# Output of a DFT surrogate for known or invented materials (not simulated directly)

When Ge1 Pd3 (No. 221) is calculated with ML-r2SCAN, from the Fermi surface, the average plasma frequency is 2.29 eV.
We ran ML-r2SCAN+rVV10 on F1 O3 Pu1 Tl1 (No. 123) and found that its hole effective mass is 2.65 m₀.
We ran ML-r2SCAN with HSE06's shift on a-Y0.25Se0.41S0.34 (remark: a learned potential made the glass; this method failed a lab check) and found that its estimated band gap energy by the Tauc method is 1.99 eV.
We ran ML-r2SCAN with HSE06 band edges on lithium incorporated on the zinc sublattice in Cu2 S2 Si1 Te2 Zn1 (No. 5) (remark: further charges may be stable) and found that its trap level Et − Ev (0/1−) is 0.06 eV.
When Cr1 O6 Sn1 Zr1 (No. 166) is calculated with ML-r2SCAN+U, the formation energy is -2.48 eV/atom.
We ran ML-r2SCAN on a (10-10) slab of Nb4 Se5 Zr2 (No. 164) and found that its work function is 4.02 eV.
When Pd(111) on K-ended KMgF3(001) (cubic perovskite structure) is calculated with ML-r2SCAN+rVV10 with HSE06 band edges, the n-type Schottky barrier is 5.92 eV.
When a dilute Mn solute in In (I4/mmm) is calculated with ML-r2SCAN, the solution enthalpy referenced to the pure solute element is 0.41 eV.
We ran ML-r2SCAN with HSE06 band edges on Mg2La on a Ga2AsP (001) substrate (remark: this method failed a lab check) and found that its n-type Schottky barrier is 0.76 eV.
When Ru2Te3S6 (P-1) is calculated with ML-r2SCAN+rVV10, the electron effective mass m* is 0.93 m₀.
We ran ML-r2SCAN on Ga1 Pd2 Ta1 (No. 123) and found that its estimated VBM–CBM gap is 0.00 eV.
We ran ML-HSE06 + SOC on the AlSb–GaSb0.875As0.125 heterointerface, coherently strained to (001)-oriented InP (remark: this method failed a lab check) and found that its conduction-band offset (second layer minus the first layer) is -0.05 eV.